Estimated by a model fitted to DFT

{"formula": "cubic Laves phase ZrW2(110)/orthorhombic YAlO3(100) interface", "xc": "ML-estimated r²SCAN+rVV10", "remark": "this method failed a lab check: work of separation", "interfacial work of separation [J/m2]": 2.46}